lithium hafnate (Li2HfO3) (P-4n2); ML-HSE06 hybrid DFT; estimated band gap: 5.98 eV
(0001) CaCdZnSb2 surface (P3m1); ML-r2SCAN meta-GGA; ionization energy: 4.48 eV
ThCdSbN (R-3m); ML-r2SCAN meta-GGA; mean electron mass: 0.56 m_e
ScZrGa6 (P4/mmm); ML-r2SCAN meta-GGA; plasma frequency: 6.19 eV
InMg2 (P6_3/mmc), Mg and In on each other's sites, charge: 0; ML-r2SCAN meta-GGA; energy to exchange two nearby atoms: 0.59 eV
Ge/In0.125Al0.875As0.6875Sb0.3125 on InP(001); ML-HSE06 with spin–orbit coupling (remark: this method failed a lab check); electron barrier from the first layer into the second: 0.61 eV
(11-20) Cs3CuS2 surface (R-3c); ML-r2SCAN meta-GGA; ionization energy: 2.25 eV
TiTa2Mn3RuOs2Sn (P4/nmm); ML-r2SCAN meta-GGA; energy of formation: -0.29 eV/atom
RbF(100)/MgAs4(103) interface; ML-r²SCAN+rVV10 (remark: this method failed a lab check); work of separation: 0.35 J/m²
Bi4Ir3Pd6Pt2Au4 (P42/m); ML-r2SCAN meta-GGA; shear modulus: 33.7 GPa
Ca3Tl2Si3 (Pnma), (100) surface; ML-r2SCAN meta-GGA; work function: 3.33 eV
NaInMn2O6 (C2/c), at 300 K; ML-r2SCAN meta-GGA; isotopically pure lattice thermal conductivity: 5.5 W/(m K)
Sr5Ca4MgTe10 (P2/m), lithium atom occupying a strontium lattice site, in the growth that favours it most; ML-r²SCAN+rVV10 with HSE06 band edges (remark: further charges may be stable); formation energy with Fermi level in mid gap: 0.04 eV
ZnS(110)/TiIr interface; ML-r2SCAN meta-GGA; interface energy: 0.47 J/m²
Sr4CuAg3BiTe12As3 (Pca21), at 300 K; ML-r²SCAN+rVV10; isotopically pure lattice thermal conductivity: 0.34 W/(m K)
(105) YPd5Hg2 surface (I4/mmm); ML-r2SCAN meta-GGA; surface energy: 1.19 J/m2
(01-12) Sr3Fe2O6 surface (R-3c), from the bulk band edges; ML-r2SCAN meta-GGA; ionization energy: 4.15 eV
In(101) on GeO2(110) (rutile structure); ML-r²SCAN+rVV10 (remark: this method failed a lab check); work of separation: 1.02 J/m²
(010) La2Pt3 surface (Cmce); ML-RPBE; adsorption energy of H by RPBE: -0.37 eV
Cu2SnTe3(010) contact on monoclinic Al2O3(100); ML-r²SCAN+rVV10 with HSE06 band edges (remark: this method failed a lab check); electron barrier: 3.45 eV
glassy Si0.66La0.34O1.354N0.318; ML-r²SCAN+rVV10 (remark: a learned potential made the glass); density: 4.13 g/cm³
tantalum (Ta) (R-3m), dilute Nb solute; ML-r²SCAN+rVV10; heat of solution from its element: 0.19 eV
Sr2Ag4Al3 (Fmmm); ML-r2SCAN meta-GGA; estimated band gap: 0.00 eV
Cs2RbEr3Mg3Br18 (P-421c); ML-r2SCAN meta-GGA (remark: 4f levels left out); estimated band gap: 4.57 eV
MnCoB2 (Pmmn); ML-r²SCAN, quasi-harmonic to first order; mean linear thermal expansion at 300 K by r2SCAN: 8.1 10⁻⁶/K
Mg3Rh3Ca (I4/mmm); ML-DFT-LDA; estimated band gap: 0.00 eV
Ca2Hf6O11N2 (C2/m); ML-r2SCAN meta-GGA; bulk modulus: 137 GPa
Cu4PbP10 (R3m), selenium atom occupying a phosphorus lattice site; ML-r²SCAN with HSE06 band edges (remark: further charges may be stable); transition level above valence band (+1/0): 1.04 eV
AgPS2 (C2/c), (100) surface; ML-r²SCAN+rVV10; ionization energy: 5.58 eV
glassy 47.3SnO2–42.9GeO2–9.9In2O3 (mol%); ML-r2SCAN meta-GGA (remark: a learned potential made the glass); static dielectric constant: 12.4
glassy Mg23Sb20Se28Te29; ML-r²SCAN+rVV10 (remark: a learned potential made the glass); Young's modulus: 28.0 GPa
MgAl2O4(100)/La2GeI2(0001) interface; ML-r²SCAN+rVV10 (remark: this method failed a lab check); work of separation: 0.38 J/m²